Surrogate-model predictions for known or invented materials.

compound  symmetry  theory  result
CdF<sub>8</sub>Sr<sub>3</sub>(221) slab  Pm-3m, cubic  ML-r2SCAN meta-GGA  specific surface energy 0.5 J m-2
LiCrPdO4  Ima2  ML-r2SCAN+U+rVV10  estimated E<sub>g</sub> 0.9 eV